BePd/aluminum arsenide (110) interface by ML-r2SCAN with HSE06 band edges (remark: this method failed a lab check) → p-type Schottky barrier 1.09 eV
K₄Zn₆Ge₂SbP₁₄ [Cm, no. 8] by ML-r2SCAN+rVV10 → mean atomic volume 22.2 Å^3/atom
calcium (001) bonded to hafnium nitride (001) (rock salt structure) by ML-r2SCAN+rVV10 (remark: this method failed a lab check) → contact angle θ 0 degrees
Eu(OH)Cl [C2/m, no. 12] by ML-r²SCAN → E(next same-spin CB) − E(lowest CB) 0.98 eV
Sr2Rh3Sn [Cm] by ML-r²SCAN → volume-normalized absorption cross section of a small nanosphere in water (400–700 nm) 19.2 μm²/μm³
SrCuNi₂BMo₄ [P2₁/m, no. 11] by ML-r²SCAN → hyperbolic bandwidth 0.000 eV
Zr₂Rh₃Ge (zirconium rhodium germanide) [P6₃/mmc, no. 194] by ML-r²SCAN → θ_Debye 370 K
MgIr₅Au₆ intermetallic [Cmmm, no. 65] by ML-r²SCAN → localised surface plasmon Q factor (−ε1/ε2) for 633 nm light 0.52